ML-r²SCAN with HSE06 band edges gives the ScPt3/CdZnTe2 (110) interface (remark: this method failed a lab check) an electron barrier of 0.56 eV.
ML-r²SCAN with HSE06 band edges predicts that the ScPt3/c-BN (110) interface (remark: this method failed a lab check) has an electron barrier of 2.96 eV.
ML-r²SCAN with HSE06 band edges predicts that NbRh3 on Si(001), with segregated Bi (remark: this method failed a lab check) has an electron barrier of 0.54 eV.
ML-r²SCAN with HSE06 band edges gives the VNi2Ga/AlGaN2 (000-1) interface (remark: this method failed a lab check) an electron barrier of 2.05 eV.
ML-r²SCAN with HSE06 band edges predicts that CuGa2 on Si(001), with segregated Se (remark: this method failed a lab check) has an electron barrier of 0.42 eV.
ML-r²SCAN with HSE06 band edges gives Hf2Ni on ZnS(001) (remark: this method failed a lab check) an electron barrier of 1.02 eV.
ML-r²SCAN with HSE06 band edges gives the LaPd5/4H-SiC (000-1) interface (remark: this method failed a lab check) an electron barrier of 1.28 eV.
ML-r²SCAN with HSE06 band edges gives the TaSi2/ZnS (001) interface (remark: this method failed a lab check) an electron barrier of 1.23 eV.
ML-r²SCAN with HSE06 band edges predicts that Y2In on β-Ga2O3(001) (remark: this method failed a lab check) has an electron barrier of -0.07 eV.
ML-r²SCAN with HSE06 band edges gives the LaB6/GaP (001) interface (remark: this method failed a lab check) an electron barrier of 1.01 eV.
ML-r²SCAN with HSE06 band edges gives RhTe2 on β-Ga2O3(-201) (remark: this method failed a lab check) an electron barrier of 1.49 eV.
ML-r²SCAN with HSE06 band edges predicts that the YTe/Si (110) interface (remark: this method failed a lab check) has an electron barrier of 0.52 eV.
ML-r²SCAN with HSE06 band edges gives the TiH2/Ge (110) interface (remark: this method failed a lab check) an electron barrier of 0.48 eV.
ML-r²SCAN with HSE06 band edges predicts that the Nb4N5/BAs (001) interface (remark: this method failed a lab check) has an electron barrier of 1.49 eV.
ML-r²SCAN with HSE06 band edges gives the Ru2B3/GaN (000-1) interface (remark: this method failed a lab check) an electron barrier of 0.54 eV.
ML-r²SCAN with HSE06 band edges predicts that the NiP/CdS (0001) interface (remark: this method failed a lab check) has an electron barrier of 0.44 eV.